Surrogate-model predictions

Calculations on interstitial C immediately neighbouring Li at an interstitial site in rutile SnO2 [P42/mnm] with surrogate HSE06 (remark: shallow levels aren't counted) yield a location of ε(+5/+3) above the valence band edge of 1.36 eV.
With ML-HSE06, we obtain for F at an O site paired with a Na interstitial in rock-salt MgO (remark: shallow levels aren't counted) a transition level above valence band (+2/0) of 6.13 eV.
With estimated HSE06, we obtain for S at a site normally held by O paired with one S atom in place of a host O atom at nearest-neighbour distance in bixbyite In2O3 [Ia-3] (remark: shallow levels aren't counted) a transition level above valence band (+2/0) of 1.95 eV.
Calculations on a complex of Nb substituting for Hf and substitutional Zr on the Hf sublattice in monoclinic HfO2 with ML-estimated HSE06 (remark: shallow levels aren't counted) yield an energy of the 0/-1 transition above the valence band top of 4.5 eV.
Calculations on a V_Al vacancy beside a Zn_Al substitution in theta-Al2O3 [C2/m] with ML-predicted HSE06 (remark: shallow levels aren't counted) yield a transition level for -1/-2 relative to the VBM of 1.61 eV.
Calculations on molybdenum substituting for gallium beside a beryllium atom occupying a gallium site in β-Ga2O3 with ML-HSE06 (remark: shallow levels aren't counted) yield a thermodynamic charge transition level (+1/0) from the valence band of 2.48 eV.
Calculations on a single Pd atom replacing Si immediately neighbouring the Cr_i defect in silicon with surrogate HSE06 (remark: shallow levels aren't counted) yield a transition level above valence band (+1/0) of 0.36 eV.
With ML-estimated HSE06, we obtain for the 1NN complex of a vacant La site with C occupying one La site in hexagonal La2O3 (remark: shallow levels aren't counted) a ε(+2/+1) − E_V of 0.6 eV.
With ML-HSE06, we obtain for Be in place of one C atom next to a Co_i interstitial in diamond (C) (remark: shallow levels aren't counted) a thermodynamic charge transition level (+1/0) from the valence band of 0.73 eV.
With surrogate HSE06, we obtain for Ca on Ga's site next to Sr on Ga's site in wurtzite GaN [P63mc] (remark: shallow levels aren't counted) a transition level above valence band (-1/-2) of 1.31 eV.
Calculations on F at a site normally held by O and the Zn-on-Sn substitution side by side in alpha-SnO [P4/nmm] with surrogate HSE06 (remark: shallow levels aren't counted) yield a transition level above valence band (+1/0) of 0.12 eV.
With ML-estimated HSE06, we obtain for the 1NN complex of one Cu atom in an interstitial position with Ge occupying one Si site in HfSiO4 [I41/amd] (remark: shallow levels aren't counted) a thermodynamic charge transition level (-1/-3) from the valence band of 6.67 eV.
Calculations on the In_C-Zn_C pair in 4H-SiC [P63mc] with ML-HSE06 (remark: shallow levels aren't counted) yield a +2/+1 level relative to the VBM of 0.32 eV.
Calculations on a complex of a C_N substitution and a Mn_Al substitution in wurtzite AlN with ML-estimated HSE06 (remark: shallow levels aren't counted) yield a transition level for -1/-2 relative to the VBM of 3.82 eV.
With estimated HSE06, we obtain for the nearest-neighbour configuration of substitutional As on the Te site and Ca on the Zn sublattice in sphalerite ZnTe (remark: shallow levels aren't counted) a thermodynamic 0/-1 level above the valence band of 0.23 eV.
Calculations on a nearest-neighbor pair of Mn replacing a Zr atom and substitutional Mg on the Zr sublattice in monoclinic ZrO2 with estimated HSE06 (remark: shallow levels aren't counted) yield a transition level above valence band (0/-2) of 1.55 eV.
With ML-estimated HSE06, we obtain for the In-on-W substitution as a nearest neighbour of Ga on the W sublattice in 2H-WSe2 [P63/mmc] (remark: shallow levels aren't counted) a -1/-2 charge-state transition energy above the VBM of 0.87 eV.
Calculations on a complex of Zr on the Zn site and a Cu interstitial in zinc-blende ZnS with ML-estimated HSE06 (remark: shallow levels aren't counted) yield a ε(+1/0) above the valence band maximum of 2.9 eV.
Calculations on the 1NN complex of the Na interstitial with Na at an interstitial site in α-quartz SiO2 with surrogate HSE06 (remark: shallow levels aren't counted) yield a +2/0 level, VBM-referenced of 5.13 eV.
Calculations on the Cu_In-Na_i complex in zinc-blende InP with ML-predicted HSE06 (remark: shallow levels aren't counted) yield a location of ε(0/-1) above the valence band edge of 0.14 eV.
With estimated HSE06, we obtain for a vacancy left by a missing Be atom as a nearest neighbour of the La-on-Be substitution in wurtzite BeO [P63mc] (remark: shallow levels aren't counted) a location of ε(+2/+1) above the valence band edge of 0.58 eV.
With surrogate HSE06, we obtain for F at a Ge site next to a F interstitial in germanium (remark: shallow levels aren't counted) a thermodynamic +2/0 level above the valence band of 0.48 eV.
Calculations on Zn occupying one Hf site with the I_O substitutional defect as its nearest neighbour in HfZrO4 [Pc] (an ordered alloy) with ML-predicted HSE06 (remark: shallow levels aren't counted) yield a E(+1/-1) − E_VBM of 1.65 eV.
With surrogate HSE06, we obtain for the Ni_i defect in the first coordination shell of a single Zn atom replacing Si in orthorhombic Si2N2O (remark: shallow levels aren't counted) a thermodynamic +1/0 level above the valence band of 0.85 eV.
Calculations on a nearest-neighbor pair of a Ni atom occupying a Cd site and Hf at a Cd site in zinc-blende CdTe with ML-predicted HSE06 (remark: shallow levels aren't counted) yield a transition level above valence band (+2/0) of 1.44 eV.
Calculations on Sn at a site normally held by Ce adjacent to Re on the Ce sublattice in cubic CeO2 with ML-predicted HSE06 (remark: shallow levels aren't counted) yield a location of ε(+2/+1) above the valence band edge of 2.73 eV.
With ML-HSE06, we obtain for Cl on the O site paired with substitutional Mo on the Cu sublattice in cuprite Cu2O (remark: shallow levels aren't counted) a transition level above valence band (0/-1) of 2 eV.
With ML-estimated HSE06, we obtain for a complex of beryllium in place of one lanthanum atom and a chromium atom at an interstitial site in rhombohedral LaAlO3 [R-3c] (remark: shallow levels aren't counted) a ε(+3/+2) referenced to the valence band edge of 0.93 eV.
Calculations on the first-neighbour pair formed by Sr at a site normally held by Ga and substitutional Mg on the Ga site in zinc-blende GaAs [F-43m] with estimated HSE06 (remark: shallow levels aren't counted) yield a (0/-1) level measured from the valence band maximum of 0.28 eV.
Calculations on substitutional C on the Si sublattice next to Ca replacing a Si atom in β-Si3N4 with ML-estimated HSE06 (remark: shallow levels aren't counted) yield a +1/0 level, VBM-referenced of 0.64 eV.
With surrogate HSE06, we obtain for a complex of Re replacing a W atom and a missing S atom in tungstenite (WS2) [P63/mmc] (remark: shallow levels aren't counted) a transition level above valence band (+1/0) of 0.22 eV.
Calculations on a complex of Lu at a Sc site and a Co_i interstitial in C-type Sc2O3 with ML-predicted HSE06 (remark: shallow levels aren't counted) yield a ε(+3/+2) referenced to the valence band edge of 1.12 eV.